AgScZrS4 (space group Imma); ML-r²SCAN; widest gap in the phonon density of states 0 cm⁻¹
KLiGaF5 (space group Immm); ML-r2SCAN+U; widest gap in the phonon density of states 7 cm⁻¹
Ba4La3Ag4BiTe8Se4 (space group P21); ML-r2SCAN+rVV10; widest gap in the phonon density of states 1 cm⁻¹
K8Gd2Zn8Pb3Se18 (space group P-1); ML-r2SCAN+rVV10; widest gap in the phonon density of states 7 cm⁻¹
NbInB6WO16 (space group P2/c); ML-r²SCAN; widest gap in the phonon density of states 117 cm⁻¹
K2HfO3 (space group Pnma); ML-r²SCAN; widest gap in the phonon density of states 47 cm⁻¹
GeAs2S6 (space group R3); ML-r2SCAN+rVV10; widest gap in the phonon density of states 39 cm⁻¹
RbCoSiNi3O6 (space group Cm); ML-r2SCAN+U; widest gap in the phonon density of states 184 cm⁻¹
SrAg2GaF8 (space group Pmmm); ML-r²SCAN; widest gap in the phonon density of states 18 cm⁻¹
ordered SnGeSe0.5S0.5 (space group Pnna); ML-r2SCAN+rVV10; widest gap in the phonon density of states 16 cm⁻¹
Nd3Zn7Si6Se2O (space group P3); ML-r²SCAN; widest gap in the phonon density of states 56 cm⁻¹
Ba7Zr(InO3)6 (space group R-3); ML-r²SCAN; widest gap in the phonon density of states 26 cm⁻¹
La3Si6N11 (space group P4bm); ML-r²SCAN; widest gap in the phonon density of states 76 cm⁻¹
BiPdO3 (space group P21/m); ML-r2SCAN+U; widest gap in the phonon density of states 7 cm⁻¹
Hg2PO3F (space group Cmm2); ML-r2SCAN+rVV10; widest gap in the phonon density of states 267 cm⁻¹
MgIn2P2 (space group P63/mmc); ML-r²SCAN; widest gap in the phonon density of states 8 cm⁻¹